Output of a DFT surrogate for real and hypothetical materials (not calculations):

LuBe₂B₄O₈(BO₃) (space group Pna2₁, no. 33) by ML-r2SCAN shifted to the HSE06 gap => refractive index at 589 nm for light polarized along c 1.68
Ag₅Zr₂H₁₃ (space group C2/m, no. 12) by ML-r2SCAN shifted to the HSE06 gap => refractive index at 589 nm for light polarized along c 2.94
NaBiCd₂O₄ (space group I4̄m2, no. 119) by ML-r2SCAN shifted to the HSE06 gap => refractive index at 589 nm for light polarized along c 2.65
Sm4N4Te3 (space group Amm2) by ML-r2SCAN shifted to the HSE06 gap => refractive index at 589 nm for light polarized along c 3.30
YTlSnB₂Br₁₂ (space group P3̄1c, no. 163) by ML-r2SCAN shifted to the HSE06 gap + spin-orbit coupling => refractive index at 589 nm for light polarized along c 2.05
Ge₉Se₁₆F₄ (space group I4̄, no. 82) by ML-r2SCAN+rVV10 shifted to the HSE06 gap => refractive index at 589 nm for light polarized along c 2.47
TlPbI₃ (space group I4₁/a, no. 88) by ML-r2SCAN shifted to the HSE06 gap + spin-orbit coupling => refractive index at 589 nm for light polarized along c 3.05
CsK₈Mg₃H₁₅ (space group I4/mmm, no. 139) by ML-r2SCAN shifted to the HSE06 gap => refractive index at 589 nm for light polarized along c 1.72
Ag₂NiCrF₇ (space group Imma, no. 74) by ML-r2SCAN+U shifted to the HSE06 gap => refractive index at 589 nm for light polarized along c 1.65
Ca₅P₃F (space group P6₃/mcm, no. 193) by ML-r2SCAN+rVV10 shifted to the HSE06 gap => refractive index at 589 nm for light polarized along c 3.18
NiTlO₃ (space group R3, no. 146) by ML-r2SCAN+U shifted to the HSE06 gap => refractive index at 589 nm for light polarized along c 3.38
Ba₃Mg₂Zn₄Ge₃F₂₄ (space group R3, no. 146) by ML-r2SCAN shifted to the HSE06 gap => refractive index at 589 nm for light polarized along c 1.61
Mn₃MoO₈ (space group P6₃mc, no. 186) by ML-r2SCAN+U shifted to the HSE06 gap => refractive index at 589 nm for light polarized along c 2.75
Rb₃Sm(BO₃)₂ (space group Pnma, no. 62) by ML-r2SCAN shifted to the HSE06 gap => refractive index at 589 nm for light polarized along c 1.68
Bi₄MgO₉ (space group C2/m, no. 12) by ML-r2SCAN shifted to the HSE06 gap => refractive index at 589 nm for light polarized along c 2.52
Li₂GdF₅ (space group C2/c, no. 15) by ML-r2SCAN+U shifted to the HSE06 gap => refractive index at 589 nm for light polarized along c 1.46
Ba₇H₅NO₅Pb (space group P2₁/c, no. 14) by ML-r2SCAN+rVV10 shifted to the HSE06 gap => refractive index at 589 nm for light polarized along c 2.22
Pd₂ZnMnO₆ (space group P4̄, no. 81) by ML-r2SCAN+U shifted to the HSE06 gap => refractive index at 589 nm for light polarized along c 3.58
CrRe3(PO4)6 (space group R3) by ML-r2SCAN shifted to the HSE06 gap => refractive index at 589 nm for light polarized along c 1.96
SrAg₂F₄ (space group I4₁/a, no. 88) by ML-r2SCAN shifted to the HSE06 gap => refractive index at 589 nm for light polarized along c 1.69
BiSbSe₂S (space group C2/m, no. 12) by ML-r2SCAN shifted to the HSE06 gap => refractive index at 589 nm for light polarized along c 4.78
BaAg₄PtO₄ (space group P1̄, no. 2) by ML-r2SCAN shifted to the HSE06 gap => refractive index at 589 nm for light polarized along c 2.91
PuP₂S₆ (space group P4₂/m, no. 84) by ML-r2SCAN+rVV10 shifted to the HSE06 gap => refractive index at 589 nm for light polarized along c 2.67
SrAgP (space group Cmcm, no. 63) by ML-r2SCAN+rVV10 shifted to the HSE06 gap => refractive index at 589 nm for light polarized along c 3.86
SrMg₂F₆ (space group Cmc2₁, no. 36) by ML-r2SCAN+rVV10 shifted to the HSE06 gap => refractive index at 589 nm for light polarized along c 1.42
KGdTe₂ (space group R3̄m, no. 166) by ML-r2SCAN+rVV10 shifted to the HSE06 gap => refractive index at 589 nm for light polarized along c 2.62
Rb₃AgS₂ (space group R3̄c, no. 167) by ML-r2SCAN+rVV10 shifted to the HSE06 gap => refractive index at 589 nm for light polarized along c 2.14
SnPb₂Br₆ (space group P3̄m1, no. 164) by ML-r2SCAN+rVV10 shifted to the HSE06 gap => refractive index at 589 nm for light polarized along c 2.35
Ba₂Sr₃Ho₆Te₄Se₁₂ (space group P1̄, no. 2) by ML-r2SCAN+rVV10 shifted to the HSE06 gap => refractive index at 589 nm for light polarized along c 2.92
BaSrTa2O7 (space group Immm) by ML-r2SCAN shifted to the HSE06 gap => refractive index at 589 nm for light polarized along c 2.06
Zn₂HfO₄ (space group Imma, no. 74) by ML-r2SCAN shifted to the HSE06 gap => refractive index at 589 nm for light polarized along c 1.99
BaTa₂O₆ (space group C2/m, no. 12) by ML-r2SCAN shifted to the HSE06 gap => refractive index at 589 nm for light polarized along c 1.91